All values below are estimates from a machine-learned model of what the named method would give, not calculations or measurements. Some random noise has been added.

ML-r²SCAN puts the interfacial work of separation (both surfaces relaxed, impurity retained by the one that binds it more strongly) for lanthanum (111) on vanadium monoboride (101) with C impurities at 5.9e14 cm⁻² between them (remark: not checked against measurements) at 2.56 J/m^2.
This section concerns the osmium (0001)/zinc oxide (10-10) stack with 4.0 B atoms per square nanometre between the layers (remark: not checked against measurements), whose interfacial work of separation in ML-r²SCAN is about 2.2 J/m^2.
For a system consisting of the Al3Sc (111)/aluminum fluoride (01-12) interface after the addition of 2.1e14 atoms/cm² of C (remark: this method failed a lab check: a work of adhesion's change between two substrates), the ML-r2SCAN+rVV10 impurity-modified work of separation is 0.9 J/m^2.
The short answer is that the ML-r2SCAN+rVV10 separation energy per unit area (after relaxation, impurity kept on the side that minimizes the energy) for the CuPd (110)/dimolybdenum nitride (001) interface with C at a dose of 8.3e14 cm^-2 (remark: this method has passed no lab check, and failed one on pairs that react) is about 1.54 J/m^2.
Entry for Mo-ended trimolybdenum silicide (110) covered first with 1.3e15 Cl atoms per square centimetre and then with titanium nitride (001) (remark: not checked against measurements): ML-r²SCAN relaxed work of separation (impurity left on the energetically preferred surface) = about 1.1 J/m^2.
At the ML-r²SCAN level, the work of separation (relaxed, with the impurity staying on whichever surface gives the lower energy) for the ruthenium (0001)/barium sulfate (100) stack with 9.1 atoms/nm² of Mn between the layers (remark: not checked against measurements) is about 0.97 J/m^2.
For the relaxed work of separation (impurity left on the energetically preferred surface) of copper (111)/β-gallia-structured gallium oxide (010) with Ti at 1/3 monolayer coverage between film and substrate (remark: this method failed a lab check: a work of adhesion's change between two substrates), ML-r2SCAN+rVV10 yields about 2.8 J/m^2.
